# Values estimated by a neural network for real and hypothetical materials (not calculations)

formula, functional, remark, W_sep [J m⁻²]
Cd(0001) bonded to NiSi(210) (MnP type), ML-r²SCAN+rVV10, this method failed a lab check, 1.66
Bi(0001) bonded to ZrO2(210) (polar orthorhombic hafnia structure), ML-r²SCAN+rVV10, this method failed a lab check, 0.48
CoAl(110) on TiC(110) (rock salt structure), ML-r²SCAN+rVV10, this method failed a lab check, 4.23
Ca(111) bonded to KMgF3(110) (cubic perovskite type), ML-r²SCAN+rVV10, this method failed a lab check, 0.72